Machine-learning estimates for known or invented materials:

Formula	Symmetry	Method	Remark	Result
Mn18H12Br2Se4	P2/c	ML-r2SCAN+SOC	-	k-linear spin-splitting coefficient of the valence band 0.000 eV Å
Sc4HfTe3	I4/mmm	ML-r2SCAN	-	elastic modulus c11 130 GPa
CrGe2Se4As2	Pc, no. 7	ML-r2SCAN+rVV10	-	largest phonon band gap 21 1/cm
amorphous Ge26As25Se23Te26	-	ML-r2SCAN+rVV10	a learned potential made the glass	average coordination number 3